molybdenum mononitride deposited on germanium(111) by ML-r²SCAN with HSE06 band edges (remark: this method failed a lab check) => n-type SBH 0.61 eV
PdSn deposited on silicon(110) by ML-r²SCAN with HSE06 band edges (remark: this method failed a lab check) => n-type SBH 0.63 eV
PdSn3 on AlP(001) by ML-r²SCAN with HSE06 band edges (remark: this method failed a lab check) => n-type SBH 0.76 eV
HfB2 on AlN(10-10) by ML-r²SCAN with HSE06 band edges (remark: this method failed a lab check) => n-type SBH 2.63 eV
erbium monosilicide deposited on c-BN(001) by ML-r²SCAN with HSE06 band edges (remark: this method failed a lab check; 4f levels left out) => n-type SBH 3.41 eV
ditungsten boride deposited on diamond(111) by ML-r²SCAN with HSE06 band edges (remark: this method failed a lab check) => n-type SBH 4.27 eV
PtSn2 deposited on c-BN(001) by ML-r²SCAN with HSE06 band edges (remark: this method failed a lab check) => n-type SBH 3.17 eV
VPt3 deposited on indium phosphide (110) by ML-r²SCAN with HSE06 band edges (remark: this method failed a lab check) => n-type SBH 0.35 eV
Hf5Ge3 deposited on indium phosphide (110) by ML-r²SCAN with HSE06 band edges (remark: this method failed a lab check) => n-type SBH 0.31 eV
ScSn2 deposited on aluminum arsenide (001) by ML-r²SCAN with HSE06 band edges (remark: this method failed a lab check) => n-type SBH 0.46 eV
NbIr on c-BN(001) by ML-r²SCAN with HSE06 band edges (remark: this method failed a lab check) => n-type SBH 3.43 eV
palladium antimonide deposited on silicon(111), with interfacial Au by ML-r²SCAN with HSE06 band edges (remark: this method failed a lab check) => n-type SBH 0.65 eV